Machine-learning estimates, not calculations

We ran ML-r²SCAN+rVV10 on Ag2ZnSiS4 (010) covered by GeS2 (001) and found that its interfacial work of separation is 0.2 J/m2.
We ran ML-r²SCAN+rVV10 on Ti2N (111) covered by Ni (100) and found that its interfacial work of separation is 4.6 J/m2.
When Sb2S3 (100) covered by TlCl (100) is calculated with ML-r²SCAN+rVV10, the interfacial work of separation is 0.2 J/m2.
When OsAl2 (001) covered by Ni3Se2 (10-11) is calculated with ML-r²SCAN+rVV10 (remark: this method failed a lab check: work of separation), the interfacial work of separation is 1.9 J/m2.
We ran ML-r²SCAN+rVV10 on Ca2SnO4 (010) covered by TiO2 (100) [P42/mnm] and found that its interfacial work of separation is 0.8 J/m2.
When ZnTiO3 (10-14) covered by Cu (110) is calculated with ML-r²SCAN+rVV10 (remark: this method failed a lab check: work of separation), the interfacial work of separation is 1.2 J/m2.
When Cs2S3 (110) covered by Hf5Ge3 (0001) is calculated with ML-r²SCAN+rVV10 (remark: this method failed a lab check: work of separation), the interfacial work of separation is 1.5 J/m2.
We ran ML-r²SCAN+rVV10 on MnPS3 (001) covered by HfB12 (111) (remark: this method failed a lab check: work of separation) and found that its interfacial work of separation is 1.2 J/m2.
When LaZn5 (11-21) covered by Pd3Sn (111) is calculated with ML-r²SCAN+rVV10, the interfacial work of separation is 2.7 J/m2.
When a Cu3Au (111) coating on CrB-type TaB (111) is calculated with ML-r²SCAN+rVV10 (remark: this method has passed no lab check, and failed one on pairs that react), the interfacial work of separation is 3.4 J/m2.
When RbNdSe2 (10-14) covered by Ca (111) is calculated with ML-r²SCAN+rVV10 (remark: this method failed a lab check: work of separation), the interfacial work of separation is 0.8 J/m2.
We ran ML-r²SCAN+rVV10 on Th2N2Te (101) covered by TaB2 (10-11) (remark: this method failed a lab check: work of separation) and found that its interfacial work of separation is 1 J/m2.
When NiFe2O4 (100) [spinel (110)] covered by ZnGa2O4 (110) is calculated with ML-r²SCAN+rVV10, the interfacial work of separation is 4.2 J/m2.
When a Cu (111) coating on delafossite-type PdCoO2 (01−12) is calculated with ML-r²SCAN+rVV10 (remark: this method has passed no lab check, and failed one on pairs that react), the interfacial work of separation is 2.1 J/m2.
When RuO2 (100) covered by Zr5Si3 (10-10) is calculated with ML-r²SCAN+rVV10, the interfacial work of separation is 6 J/m2.
We ran ML-r²SCAN+rVV10 on CdP2 (010) covered by TiGe2 (111) (remark: this method failed a lab check: work of separation) and found that its interfacial work of separation is 0.9 J/m2.